{"compound": "Se-Te-As glass (13 at.% Te and 7 at.% As, balance Se)", "method": "ML-r2SCAN+D3", "remark": "a learned potential made the glass", "predicted gap without tail states [eV]": 1.36}